Machine-learning estimates, not calculations

compound & functional & remark & work of separation [J/m²] \\
\hline
Pm-3m SrMg(100) on Fd-3m YNi2(111) & estimated r²SCAN+rVV10 & - & 2.51 \\
Ag(110) grown on YSe(100) & estimated r²SCAN+rVV10 & - & 1.28 \\
cubic La(111) grown on MgAu(100) & estimated r²SCAN+rVV10 & - & 2.75 \\
ZrSe2(0001) grown on cubic ZnS(111)A & estimated r²SCAN+rVV10 & - & 0.3 \\
Ni(001)/TaN(10−10) (tungsten carbide type) stack & estimated r²SCAN+rVV10 & this method has passed no lab check, and failed one on pairs that react & 3.1 \\
Al(001)/zabuyelite-structured Li2CO3(001) stack & estimated r²SCAN+rVV10 & this method failed a lab check: a work of adhesion's change between two substrates & 0.31 \\
Pb(110) grown on Ti3InN(110) & estimated r²SCAN+rVV10 & - & 2.48 \\
P4/mmm MnIr(101) on F-43m InSb(110) & estimated r²SCAN+rVV10 & this method failed a lab check: work of separation & 1.91 \\
TiAl(110) grown on TlInTe2(211) & estimated r²SCAN+rVV10 & this method failed a lab check: work of separation & 1.27 \\
Pnma TiB(210) on P63mc BeO(11-20) & estimated r²SCAN+rVV10 & this method failed a lab check: work of separation & 1.79 \\
CdCl2(0001) grown on La3TaO7(110) & estimated r²SCAN+rVV10 & - & 0.53 \\
Rh(111) grown on Ca4As2O(001) & estimated r²SCAN+rVV10 & this method failed a lab check: work of separation & 1.96 \\
Tc(10-10) grown on LiPb(11-20) & estimated r²SCAN+rVV10 & - & 2.25 \\
Pt(100) grown on Cu2CdGeTe4(001) & estimated r²SCAN+rVV10 & this method failed a lab check: work of separation & 2.52 \\
Zr2Se(100) grown on HoTl(110) & estimated r²SCAN+rVV10 & - & 1.81 \\
Ca(001)/calcium hexaboride-structured LaB6(111) stack & estimated r²SCAN+rVV10 & this method has passed no lab check, and failed one on pairs that react & 1.43 \\
Zr(0001) grown on BaNbO3(110) & estimated r²SCAN+rVV10 & - & 2.62 \\
TiC(100) grown on tetragonal PbTiO3(100) & estimated r²SCAN+rVV10 & this method failed a lab check: work of separation & 1.45 \\
TiB2(10-12) grown on Ba2CaWO6(110) & estimated r²SCAN+rVV10 & this method failed a lab check: work of separation & 2.42 \\
P63/mmc ZrNi3(10-11) on Pm-3m NdCd(100) & estimated r²SCAN+rVV10 & - & 3.74 \\
I4/mcm Ta2Ni(211) on F-43m CuI(110) & estimated r²SCAN+rVV10 & this method failed a lab check: work of separation & 1.88 \\
Pd(100) grown on Ni3P(100) & estimated r²SCAN+rVV10 & - & 3.57 \\
HfIr3(110) grown on TiAl3(112) & estimated r²SCAN+rVV10 & - & 5.01 \\
Tl(0001)/Ta-terminated TaN(0001) (ε-TaN type) stack & estimated r²SCAN+rVV10 & this method has passed no lab check, and failed one on pairs that react & 2.8 \\
hexagonal CdS(11-20) grown on Tl2PtCl6(100) & estimated r²SCAN+rVV10 & - & 0.3 \\
Ca2Ge(011) grown on BaCu4S3(010) & estimated r²SCAN+rVV10 & - & 1.09 \\
Y3Ge5(010) grown on Os(10-11) & estimated r²SCAN+rVV10 & - & 3.78 \\
Nb(110) on Y2Si2O7(111) (thortveitite structure) & estimated r²SCAN+rVV10 & this method failed a lab check: a work of adhesion's change between two substrates & 1.46 \\
MgSiAs2(100) grown on 4H SiC(10-10) & estimated r²SCAN+rVV10 & - & 2.37 \\
P63/mmc Mg(10-10) on P4/mmm CuAu(110) & estimated r²SCAN+rVV10 & - & 2.56 \\
WSe2(0001) grown on HgCdO2(010) & estimated r²SCAN+rVV10 & - & 0.42 \\
CoSn2(110) grown on Nb5N6(0001) & estimated r²SCAN+rVV10 & - & 2.64 \\